Estimated by a model fitted to DFT

We ran ML-estimated r2SCAN on vacancy-mediated Cd diffusion in Al2O3 (R-3c) (corundum, on Al's site, paired with a vacancy of Al, charge -3) and found that its hopping barrier for long-range diffusion is 2.39 eV.
When Cd substituting for Si and P on the O sublattice on neighbouring sites in α-quartz SiO2 is calculated with estimated HSE06 (remark: shallow levels aren't counted), the (0/-1) level measured from the valence band maximum is 3.57 eV.
We ran ML-predicted HSE06 on a nearest-neighbor pair of substitutional W on the Hf sublattice and Be substituting for Zr in HfZrO4 (Pc) (an ordered alloy) and found that its complex binding energy for total charge 0 is 1.2 eV.
When a complex of Ru substituting for Ge and Sn occupying one Ge site at nearest-neighbour separation in diamond-cubic Ge is calculated with ML-HSE06, the binding energy (positive if they attract) (Ru_Ge(+2) + Sn_Ge(0) → Ru_Ge–Sn_Ge(+2)) is 0.09 eV.
We ran ML-HSE06 on an extra, interstitial O atom beside a Ga vacancy in β-Ga2O3 (remark: shallow levels aren't counted) and found that its depth of the +2/+1 level below the CBM is 3.14 eV.
When interstitial Be and N substituting for C on neighbouring sites in 3C-SiC (F-43m) is calculated with surrogate HSE06, the binding energy of the +3 complex is -1.11 eV.
We ran estimated HSE06 on Be on the Al sublattice directly beside Cl substituting for As in zinc-blende AlAs (remark: shallow levels aren't counted) and found that its transition level above valence band (+1/0) is 1.73 eV.
We ran ML-estimated HSE06 on interstitial Cr paired with a F atom at an interstitial site in anatase TiO2 and found that its binding energy when E_F lies at the conduction band's bottom is 0.31 eV.
When Re migration by the interstitial mechanism in BeO (P63mc) (wurtzite, charge +2) is calculated with ML-r2SCAN, the energy barrier for diffusion (excluding formation) is 2.08 eV.
When Ni substituting for In and one H atom in an interstitial position on neighbouring sites in zinc-blende InP is calculated with ML-estimated HSE06, the binding energy for Ni_In(-1) + H_i(+1) → Ni_In–H_i(0) is 1.02 eV.
When gallium in place of one zinc atom beside carbon replacing an oxygen atom in wurtzite ZnO is calculated with ML-predicted HSE06 (remark: shallow levels aren't counted), the transition level above valence band (+1/0) is 1.21 eV.
We ran estimated HSE06 on the Be interstitial with the Ca_Y substitutional defect as its nearest neighbour in C-type Y2O3 (remark: shallow levels aren't counted) and found that its +1/-1 ionization level above the VBM is 4.73 eV.